Properties predicted by machine learning.

According to ML-r2SCAN+rVV10, InGa3Fe4Hg8Se16 [Cmc21] has an effective mass of holes of 2.82 m_0.
According to ML-r2SCAN+rVV10, RbScTe₂ [#166] has an effective mass of holes of 0.42 m_0.
According to ML-r2SCAN+rVV10, KNaSrCl₄ [#143] has an effective mass of holes of 5.8 m_0.
According to ML-r2SCAN meta-GGA, NaLaYNbO₆ [#63] has an effective mass of holes of 2.54 m_0.
According to ML-HSE06 with spin-orbit coupling where it matters, averaged at 300 K, over all directions, SiAs [R3m] has a HSE06 mean hole effective mass mh* of 0.305 m_0.
At the ML-r2SCAN meta-GGA level, Ta₂Rh₂InSb [#122] shows an effective mass of holes of 0.66 m_0.
According to ML-r2SCAN+rVV10, Ca(HGeO₄)₂·H₂O [#14] has an effective mass of holes of 14.2 m_0.
According to ML-r2SCAN+U, HgMo(SeO₄)₂ [#148] has an effective mass of holes of 3.6 m_0.
At the ML-r2SCAN+U level, YCr₂MoO₆ [#146] shows an effective mass of holes of 6.7 m_0.
According to ML-r2SCAN+U, CrIrF₆ [#139] has an effective mass of holes of 3.7 m_0.
According to ML-r2SCAN meta-GGA, Ca₃ZnSe₄ [#65] has an effective mass of holes of 0.83 m_0.
At the ML-HSE06+SOC level, ordered Sn₀.₂₅Ge₀.₇₅Te [#160] shows an effective mass of holes of 0.127 m_0.
According to ML-r2SCAN+rVV10, ordered Ba₃.₅Sr₀.₅AsPCl₂ [#2] has an effective mass of holes of 4.3 m_0.
At the ML-r2SCAN+rVV10 level, BaAgBiTe3 [P21/m] shows an effective mass of holes of 0.89 m_0.
At the ML-r2SCAN+U level, Ba₂MnCr₂O₈(OH) [#15] shows an effective mass of holes of 10.3 m_0.
At the ML-r2SCAN meta-GGA level, KSrBiTeO₆ [#7] shows an effective mass of holes of 0.98 m_0.
At the ML-r2SCAN meta-GGA level, CoBiF₇ [#1] shows an effective mass of holes of 5.7 m_0.
According to ML-r2SCAN meta-GGA, Ga₂Al₃SeI₉ [#143] has an effective mass of holes of 3.7 m_0.
At the ML-r2SCAN+U level, BaCoF₅ [#19] shows an effective mass of holes of 25.5 m_0.
At the ML model of a calculation of effective masses (r2SCAN on HSE06's structure, without spin-orbit coupling) level, NaTiSiN₃ [#33] shows a mean hole effective mass mh* of 1.47 m_0.
According to ML-r2SCAN+rVV10, AgCuBeSiTe₄ [#82] has an effective mass of holes of 0.40 m_0.
At the ML-r2SCAN meta-GGA level, Rb₂Al₂Sb₂Te₇ [#164] shows an effective mass of holes of 0.79 m_0.
At the ML-r2SCAN+rVV10 level, NpTl₃GaBr₃Cl₆ [#44] shows an effective mass of holes of 24.4 m_0.
At the ML-r2SCAN+rVV10, without spin-orbit coupling, averaged at 300 K, over all directions level, La2LuSc2BO9 [Cm] shows a mean hole effective mass mh* of 3.3 m_0.
At the ML-HSE06+SOC level, TiSnS₄ [#12] shows an effective mass of holes of 0.62 m_0.
At the ML-r2SCAN+rVV10 level, ZnSnF₄ [#5] shows an effective mass of holes of 2.06 m_0.
According to ML-r2SCAN+U, Ca₂Mn(AuO₃)F₅ [#14] has an effective mass of holes of 7.7 m_0.
According to ML-r2SCAN+rVV10, Ra₂PCl [#166] has an effective mass of holes of 6.1 m_0.
At the ML-r2SCAN+U level, Sr₆CoRu₂O₁₂ [#9] shows an effective mass of holes of 9.3 m_0.
At the ML-r2SCAN meta-GGA level, RbSr(OCN)3 [R3m] shows an effective mass of holes of 7.3 m_0.
At the ML-r2SCAN meta-GGA level, ScSbO4 [Cmmm] shows an effective mass of holes of 1.72 m_0.
At the ML-r2SCAN+rVV10 level, C₂₁H₁₄ClNO [#2] shows an effective mass of holes of 8.9 m_0.